Within ML-r2SCAN + spin-orbit coupling, Tl$_{8}$SiB$_{2}$As$_{2}$O$_{12}$ (R3, no. 146) is found to have a conduction spin splitting coefficient α of 0.2110 eV Å.

Within ML-r2SCAN + spin-orbit coupling, YHf$_{2}$F$_{11}$ (Ibam, no. 72) is found to have a conduction spin splitting coefficient α of 0.0000 eV Å.

Within ML-r2SCAN + spin-orbit coupling, Cu$_{2}$CaGeSe$_{4}$ (I$\bar{4}$, no. 82) is found to have a conduction spin splitting coefficient α of 0.0964 eV Å.

B13H10N4In (C2/c) was studied in ML-r2SCAN + spin-orbit coupling, where its conduction spin splitting coefficient α equals 0.0000 eV Å.

Within ML-r2SCAN + spin-orbit coupling, C13H13ClN2O (P-1) is found to have a conduction spin splitting coefficient α of 0.0000 eV Å.

Within ML-r2SCAN + spin-orbit coupling, B$_{18}$H$_{18}$Bi$_{2}$Br$_{6}$S$_{4}$ (P$\bar{1}$, no. 2) is found to have a conduction spin splitting coefficient α of 0.0000 eV Å.

Ag$_{2}$CdSnSe$_{3}$S (Pc, no. 7) was studied in ML-r2SCAN + spin-orbit coupling, where its conduction spin splitting coefficient α equals 0.2939 eV Å.

Within ML-r2SCAN + spin-orbit coupling, Fr4I3Cl (Cmmm) is found to have a conduction spin splitting coefficient α of 0.0000 eV Å.

Within ML-r2SCAN + spin-orbit coupling, C12H28Cl12Li6N4Pb (R-3) is found to have a conduction spin splitting coefficient α of 0.0000 eV Å.

NbKOF2 (P21/m) was studied in ML-r2SCAN + spin-orbit coupling, where its conduction spin splitting coefficient α equals 0.0000 eV Å.

Cs$_{3}$Rb$_{2}$Ca$_{3}$Zn$_{5}$Cl$_{21}$ (C2/c, no. 15) was studied in ML-r2SCAN + spin-orbit coupling, where its conduction spin splitting coefficient α equals 0.0000 eV Å.

Within ML-r2SCAN + spin-orbit coupling, Ba$_{2}$Cd$_{5}$Ga$_{4}$Te$_{8}$Se$_{5}$ (Cm, no. 8) is found to have a conduction spin splitting coefficient α of 0.2464 eV Å.

Within ML-r2SCAN + spin-orbit coupling, C$_{8}$H$_{12}$CdBr$_{8}$O$_{4}$ (P2$_{1}$/c, no. 14) is found to have a conduction spin splitting coefficient α of 0.0000 eV Å.

Within ML-r2SCAN + spin-orbit coupling, NaAgC$_{2}$ (P4/mmm, no. 123) is found to have a conduction spin splitting coefficient α of 0.0000 eV Å.

Within ML-r2SCAN + spin-orbit coupling, CsYMgSe$_{3}$ (Cmcm, no. 63) is found to have a conduction spin splitting coefficient α of 0.0000 eV Å.

Within ML-r2SCAN + spin-orbit coupling, CsAg(BrO$_{3}$)$_{2}$ (P2$_{1}$/c, no. 14) is found to have a conduction spin splitting coefficient α of 0.0000 eV Å.

CsEuSn$_{2}$F$_{8}$ (P$\bar{1}$, no. 2) was studied in ML-r2SCAN + spin-orbit coupling, where its conduction spin splitting coefficient α equals 0.0000 eV Å.

Within ML-r2SCAN + spin-orbit coupling, P$_{22}$F$_{30}$FeO$_{4}$ (P$\bar{1}$, no. 2) is found to have a conduction spin splitting coefficient α of 0.0000 eV Å.

NaCd4Ti5O14(OH) (P-1) was studied in ML-r2SCAN + spin-orbit coupling, where its conduction spin splitting coefficient α equals 0.0000 eV Å.

Within ML-r2SCAN + spin-orbit coupling, Na$_{3}$BrCl$_{2}$ (P$\bar{3}$m1, no. 164) is found to have a conduction spin splitting coefficient α of 0.0000 eV Å.

Within ML-r2SCAN + spin-orbit coupling, cubic Ag2OsI6 (Fm-3m, No. 225) is found to have a conduction spin splitting coefficient α of 0.0000 eV Å.

Within ML-r2SCAN + spin-orbit coupling, S5H18Mo9Sb (P-1) is found to have a conduction spin splitting coefficient α of 0.0000 eV Å.

K$_{3}$CaHAs$_{2}$O$_{8}$ (C2/m, no. 12) was studied in ML-r2SCAN + spin-orbit coupling, where its conduction spin splitting coefficient α equals 0.0000 eV Å.

Na$_{2}$ZnGeSe$_{4}$ (P2/m, no. 10) was studied in ML-r2SCAN + spin-orbit coupling, where its conduction spin splitting coefficient α equals 0.0000 eV Å.